These calculated values have been blurred a little, so none is exact

zinc-blende ZnSe, interstitial Pt in the 0 charge state by approximate r2SCAN => migration energy (in all three dimensions) 0.8 eV
α-quartz SiO2, complex of Mg at a site normally held by Si and the As-on-Si substitution at nearest-neighbour separation by approximate HSE06 => pair binding energy (As_Si(+1) + Mg_Si(-1) → As_Si–Mg_Si(0)) 1.73 eV
Si2N2O, mobile interstitial K with charge +1, orthorhombic by approximate r2SCAN => energy barrier for diffusion (excluding formation) (along [0 0 1]) 0.87 eV
HfSiO4 [I41/amd], N_int carrying total charge +3, zircon-type by approximate r2SCAN => migration barrier (in all three dimensions) 2.43 eV
polar orthorhombic HfO2, F on O's site next to interstitial O by approximate HSE06 (remark: the host may rearrange around F_O–O_i(+2)) => defect-pair binding energy for F_O(+1) + O_i(+1) → F_O–O_i(+2) -0.02 eV
rhombohedral LaAlO3, interstitial H next to interstitial H by approximate HSE06 (remark: at or just beyond a band edge in HSE06) => transition level above valence band (0/-2) 5.49 eV
bixbyite In2O3 [Ia-3], Si substituting for In next to a F atom at an interstitial site by approximate HSE06 (remark: Si_In–F_i(0) is lower with its parts further apart; Si_In–F_i can rearrange into a lower defect; F_i can rearrange into a lower defect) => complex binding energy with E_F at the conduction band's bottom 0.33 eV
zinc-blende SiGe [F-43m], C on Si's site next to a vacancy of Ge, an ordered alloy by approximate HSE06 (remark: C_Si–v_Ge(+1) can rearrange into a lower defect; C_Si–v_Ge(0) can rearrange into a lower defect; at or just beyond a band edge in HSE06) => transition level for +1/0 relative to the VBM 0.27 eV
4H-SiC, Cl on C's site next to interstitial O by approximate HSE06 => 0/-1 thermodynamic level (from VBM) 2.99 eV
zinc-blende BAs, beryllium substituting for boron paired with silicon on the arsenic site by approximate HSE06 => complex binding energy with E_F at the valence band's top 0.09 eV
silicon, substitutional phosphorus on the silicon sublattice paired with a hydrogen atom at an interstitial site by approximate HSE06 => binding energy for all-neutral constituents 1.19 eV
bixbyite Sc2O3, 1NN complex of one Zr atom in place of a host Sc atom with F occupying one O site by approximate HSE06 => binding energy for all-neutral constituents 0.45 eV